Surrogate-model predictions

| Crystal | Functional | Remark | Work of separation [J/m²] |
|---|---|---|---|
| Pm-3n V₃Sn (100)/Pm-3m AuZn (100) | ML-r2SCAN+rVV10 | - | 2.96 |
| Al (111) on top of C-ended W₂C (110) | ML-r2SCAN+rVV10 | this method has passed no lab check, and failed one on pairs that react | 2.7 |
| P6₃/mmc Ti (0001)/I4/mcm Hf₂Si (101) | ML-r2SCAN+rVV10 | - | 4.09 |
| P6₃/mmc SrAgP (10-10)/Fdd2 Ba₃P₄ (110) | ML-r2SCAN+rVV10 | - | 0.76 |
| Fm-3m Ag (111)/Pn-3m Cu₂O (111) | ML-r2SCAN+rVV10 | this method failed a lab check: work of separation | 1.75 |
| Fm-3m GdSb (100)/Pnma IrSi (011) | ML-r2SCAN+rVV10 | - | 2.09 |
| Fd-3m ZrMo2(100) on Fd-3m MgIn2S4(100) | ML-r2SCAN+rVV10 | this method failed a lab check: work of separation | 3.37 |
| P4/mmm BaNb7O9(001) on C2/m CuAl(001) | ML-r2SCAN+rVV10 | - | 1.49 |
| P6₃/mmc MoS₂ (0001)/P-3m1 SrMg₂As₂ (0001) | ML-r2SCAN+rVV10 | - | 0.43 |
| P4₂/mnm MgH₂ (101)/Fd-3m Ge (111) | ML-r2SCAN+rVV10 | - | 1.06 |
| P312 SrGeTeO₆ (11-20)/P4₂/mnm GeO₂ (101) | ML-r2SCAN+rVV10 | - | 1.38 |
| Fm-3m Na2S(111) on P-62m SrP(10-10) | ML-r2SCAN+rVV10 | - | 0.6 |
| Pm-3m PrHg (110)/Fd-3m LaRh₂ (110) | ML-r2SCAN+rVV10 | - | 2.87 |
| Im-3m V (110)/C2/m As₂Te₃ (201) | ML-r2SCAN+rVV10 | this method failed a lab check: work of separation | 3.12 |
| P-3m1 CaMg2Bi2(0001) on Pa-3 RuTe2(111) | ML-r2SCAN+rVV10 | - | 1.13 |
| P6₃mc MoN (11-20)/Pm-3m ScF₃ (110) | ML-r2SCAN+rVV10 | this method failed a lab check: work of separation | 1.17 |
| Pm-3m TmTl (111)/P-6m2 TaN (11-20) | ML-r2SCAN+rVV10 | - | 3 |
| TiAl(101) on VC(001) (rock salt structure) | ML-r2SCAN+rVV10 | this method has passed no lab check, and failed one on pairs that react | 3.21 |
| C2/m AlNbO₄ (20-1)/Fm-3m LiBr (100) | ML-r2SCAN+rVV10 | - | 0.57 |
| Pm-3m KMgF3(100) on I-42m Cu2CdSiTe4(001) | ML-r2SCAN+rVV10 | - | 0.26 |
| Cmce Ga (100)/P6₃/mcm Hf₅Ge₃ (10-11) | ML-r2SCAN+rVV10 | - | 2.6 |
| P6₃/mmc Ta₃AlC₂ (0001)/R-3m NaTmS₂ (0001) | ML-r2SCAN+rVV10 | this method failed a lab check: work of separation | 1.33 |
| CuAu(101) on LaB6(111) (calcium hexaboride structure) | ML-r2SCAN+rVV10 | this method has passed no lab check, and failed one on pairs that react | 1.65 |
| Immm Nb₃B₄ (001)/Cmcm HfSi₂ (010) | ML-r2SCAN+rVV10 | - | 4.27 |
| Cmcm NiB(010) on Fd-3m LaNi2(110) | ML-r2SCAN+rVV10 | - | 3.34 |
| P-3m1 Ti₂O (0001)/P6/mmm AlB₂ (10-11) | ML-r2SCAN+rVV10 | - | 4.75 |
| Fd-3m ZrMo₂ (111)/P6₃/mmc Ti₂GaN (0001) | ML-r2SCAN+rVV10 | - | 5.79 |
| P63/mmc Mg(10-10) on Cmcm ZrSi(010) | ML-r2SCAN+rVV10 | - | 1.94 |
| Pbcn FeAl₃Si₂ (001)/Im-3 IrAs₃ (100) | ML-r2SCAN+rVV10 | this method failed a lab check: work of separation | 2.34 |
| Pm-3m HoTl(110) on P-3m1 HfS2(0001) | ML-r2SCAN+rVV10 | this method failed a lab check: work of separation | 1.25 |
| P63/mmc Ti2GaN(0001) on Pm-3m MgPd(111) | ML-r2SCAN+rVV10 | - | 3.65 |
| Fd-3m Ge (111)/F-43m ZnSe (110) | ML-r2SCAN+rVV10 | - | 0.86 |